Estimates from a network trained on simulations for real and hypothetical materials.

Compound  Space group  Functional  Shear modulus G [GPa]
rhombohedral Al$_3$CuHfSc  R$\bar{3}$m  ML-r2SCAN meta-GGA  88
tetragonal GeS$_4$SiZn  P4/nnc  ML-r2SCAN meta-GGA  18.6
rhombohedral Mg$_5$Pd$_5$Sb  R3m  ML-r2SCAN+rVV10  30.9
tetragonal B$_4$MgTa  P4$_2$/mbc  ML-r2SCAN meta-GGA  169
rhombohedral BiGePd  R$\bar{3}$m  ML-r2SCAN+rVV10  15.0
NbVZnC  P63mc  ML-r2SCAN meta-GGA  99
TlAgZnSiS4  Pca21  ML-r2SCAN+rVV10  16.3
tetragonal Hf$_4$In$_5$Sc  P4/mmm  ML-r2SCAN meta-GGA  55
Ga2WCN2  I4/mcm  ML-r2SCAN meta-GGA  124
orthorhombic InNi$_2$Ti  Pmma  ML-r2SCAN meta-GGA  49.0
tetragonal GaLaPdSn$_2$  P4/nmm  ML-r2SCAN meta-GGA  27.2
rhombohedral Au$_4$CuGeZn$_2$  R$\bar{3}$m  ML-r2SCAN meta-GGA  14.9
orthorhombic CaCu$_8$Sn$_8$Sr$_7$  Cmcm  ML-r2SCAN meta-GGA  27.4
NaYBa2Cd4S8  P-3m1  ML-r2SCAN+rVV10  20.9
tetragonal AlHfIr$_2$Sn  I$\bar{4}$m2  ML-r2SCAN meta-GGA  47.0
cubic DyRhSb  F$\bar{4}$3m  ML-r2SCAN meta-GGA  41.3